- GaAs$_{0.625}$P$_{0.1875}$Sb$_{0.1875}$/Al$_{0.4375}$Ga$_{0.5625}$As$_{0.5}$P$_{0.5}$ interface, pseudomorphic on Si$_{0.25}$Ge$_{0.75}$(001): ML-HSE06 + spin-orbit coupling (remark: this method failed a lab check) hole barrier from the first layer into the second 0.67 eV